Within ML-r²SCAN, the interchange of one Te atom and one W atom in Cs<sub>2</sub>W<sub>3</sub>O<sub>9</sub>(TeO<sub>3</sub>) (#159) (charge: 0) is found to have a swap energy ΔE<sub>swap</sub> for two nearby atoms of 1.77 eV.

N and O on each other's sites in C8H10N4O4S (P-1) (charge: 0) was studied in ML-r2SCAN+rVV10, where its swap energy ΔE<sub>swap</sub> for two nearby atoms equals 1.62 eV.

The interchange of one F atom and one Ag atom in Ag<sub>2</sub>SeF<sub>6</sub> (#136) (charge: 0) was studied in ML-r²SCAN, where its swap energy ΔE<sub>swap</sub> for two nearby atoms equals 1.15 eV.

Within ML-r²SCAN, Ge and Co on each other's sites in CeCoGe (Pmmn) (charge: 0) is found to have a swap energy ΔE<sub>swap</sub> for two nearby atoms of 1.72 eV.

Within ML-r²SCAN, the interchange of one In atom and one N atom in InN<sub>7</sub>O<sub>19</sub> (#188) (charge: 0) is found to have a swap energy ΔE<sub>swap</sub> for two nearby atoms of 3.50 eV.

Zr and Zn on each other's sites in Zn2ZrO4 (Imma) (charge: 0) was studied in ML-r²SCAN, where its swap energy ΔE<sub>swap</sub> for two nearby atoms equals 0.46 eV.

Within ML-r²SCAN, In and Ca on each other's sites in Ca5InBi5Sb (P1) (charge: 0) is found to have a swap energy ΔE<sub>swap</sub> for two nearby atoms of 0.91 eV.

Cu and Ga on each other's sites in GaCuBi (P-62m) (charge: 0) was studied in ML-r²SCAN, where its swap energy ΔE<sub>swap</sub> for two nearby atoms equals 0.44 eV.

The interchange of one Ni atom and one Sb atom in Ni<sub>3</sub>Sb<sub>4</sub>O<sub>6</sub>F<sub>6</sub> (#217) (charge: 0) was studied in ML-r2SCAN+U, where its swap energy ΔE<sub>swap</sub> for two nearby atoms equals 2.95 eV.

Within ML-r2SCAN+rVV10, the interchange of one Ag atom and one B atom in AgZnBSe<sub>3</sub> (#176) (charge: 0) is found to have a swap energy ΔE<sub>swap</sub> for two nearby atoms of 2.04 eV.

The interchange of one Ca atom and one Ba atom in Ba<sub>6</sub>Ca (#166) (charge: 0) was studied in ML-r²SCAN, where its swap energy ΔE<sub>swap</sub> for two nearby atoms equals -0.12 eV.

The interchange of one Zn atom and one Ge atom in ZnGeP<sub>2</sub> (zinc germanium phosphide) (#122) (charge: 0) was studied in ML-r²SCAN, where its swap energy ΔE<sub>swap</sub> for two nearby atoms equals 0.95 eV.

The interchange of one Sc atom and one Y atom in YSc<sub>3</sub>O<sub>6</sub> (#11) (charge: 0) was studied in ML-r²SCAN, where its swap energy ΔE<sub>swap</sub> for two nearby atoms equals 0.87 eV.

The interchange of one Ga atom and one Se atom in Ga<sub>2</sub>Se<sub>3</sub> (gallium(III) selenide) (#12) (charge: 0) was studied in ML-r2SCAN+rVV10, where its swap energy ΔE<sub>swap</sub> for two nearby atoms equals 3.56 eV.

In and Se on each other's sites in InSe (R3m) (charge: 0) was studied in ML-r2SCAN+rVV10, where its swap energy ΔE<sub>swap</sub> for two nearby atoms equals 4.17 eV.

Within ML-r²SCAN, the interchange of one Sr atom and one Zr atom in SrZrGe (#129) (charge: 0) is found to have a swap energy ΔE<sub>swap</sub> for two nearby atoms of 2.02 eV.

Within ML-r2SCAN+rVV10, P and Ca on each other's sites in CaP4 (P21/c) (charge: 0) is found to have a swap energy ΔE<sub>swap</sub> for two nearby atoms of 3.52 eV.

Co and Sn on each other's sites in CoSn (P6/mmm) (charge: 0) was studied in ML-r²SCAN, where its swap energy ΔE<sub>swap</sub> for two nearby atoms equals 3.10 eV.

The interchange of one Ga atom and one Hf atom in Hf<sub>2</sub>Ga<sub>3</sub> (#43) (charge: 0) was studied in ML-r²SCAN, where its swap energy ΔE<sub>swap</sub> for two nearby atoms equals 3.22 eV.

Within ML-r²SCAN, the interchange of one Na atom and one Si atom in ErNa<sub>2</sub>Si<sub>2</sub> (#129) (charge: 0) is found to have a swap energy ΔE<sub>swap</sub> for two nearby atoms of 1.37 eV.

The interchange of one Cu atom and one Si atom in CuSiO<sub>3</sub> (copper metasilicate) (#51) (charge: 0) was studied in ML-r2SCAN+rVV10, where its swap energy ΔE<sub>swap</sub> for two nearby atoms equals 3.16 eV.

The interchange of one Cu atom and one Ba atom in BaCuP<sub>2</sub>O<sub>7</sub> (#14) (charge: 0) was studied in ML-r²SCAN, where its swap energy ΔE<sub>swap</sub> for two nearby atoms equals 3.08 eV.

Within ML-r²SCAN, the interchange of one Ta atom and one Sn atom in pyrochlore Ta<sub>2</sub>Sn<sub>2</sub>O<sub>7</sub> (charge: 0) is found to have a swap energy ΔE<sub>swap</sub> for two nearby atoms of 2.35 eV.

Within ML-r²SCAN, the interchange of one Ti atom and one Au atom in TiAuZn (#194) (charge: 0) is found to have a swap energy ΔE<sub>swap</sub> for two nearby atoms of 1.56 eV.